Estimates, from a fitted model

For each compound: ML-estimated Young's modulus [GPa]; ML-estimated mean atomic volume [Å³]; ML-estimated compression modulus [GPa]; ML-estimated characteristic Debye temperature [K]; ML-estimated enthalpy of formation from the elements [eV/atom]
Y0.25Ti0.75, 98, 20.6, 80, 340, -0.04
NbC0.7221N0.1479, 425, 11.46, 292, 630, -0.78
Fe0.99Co0.01, 206, 11.79, 161, 470, 0.01
Ba8Nb3HN10, 75, 20.2, 62, 260, -1.09
H7N7O2Cl, 17.1, 9.86, 14.4, 290, -0.06
Al5Ni4Au, 169, 12.84, 152, 400, -0.60
Ta0.96V0.04C0.98, 512, 10.97, 344, 600, -0.73
Al3O, 134, 14.33, 102, 550, -1.07
Si3Zn2O8, 194, 9.83, 173, 610, -2.74
ZrCoAs, 237, 15.17, 166, 440, -0.93
FeSc3C, 145, 17.00, 102, 430, -0.47
CoB2, 343, 7.46, 255, 800, -0.19
Hf0.9V0.1C, 434, 12.41, 243, 550, -1.01
GdRh3C0.14B0.86 (space group Pm-3m), 180, 14.50, 183, 320, -0.71
Ca7Fe3, 30.5, 31.7, 28.4, 240, 0.05
Tm1.3Ca3.7Ge4, 89, 24.7, 59, 300, -0.76
Ca2Fe (space group Pnma), 29.5, 31.2, 26.6, 230, 0.06
LaAl0.1Ni4.9, 162, 14.39, 135, 370, -0.27
MoSi2O7, 97, 13.03, 45.4, 490, -2.57
Ta7Co6, 270, 14.27, 241, 340, -0.23
Fe1.8Ge2.2N0.86 (space group I4/mcm), 204, 12.65, 153, 430, -0.15
MgTa10W, 208, 18.10, 188, 270, 0.00
MoCoSb, 177, 16.68, 157, 330, -0.11
CoAlCu2, 197, 12.03, 154, 450, -0.21
Mn6Co16Ga7, 204, 12.01, 169, 380, -0.29
ZrTiMoC3, 442, 11.15, 254, 740, -0.75
Hf3Nb2C3O2, 345, 12.22, 250, 470, -1.68
LiNd2Zn2Sb4, 71, 25.3, 53, 230, -0.77
Cs2Ca3(P2O7)2, 62, 15.79, 43.9, 370, -2.95
AuH9C3, 14.4, 9.65, 9.9, 210, 0.03
Zr6Li16Sn7, 82, 18.64, 52, 320, -0.44
CdP, 79, 21.5, 66, 260, -0.17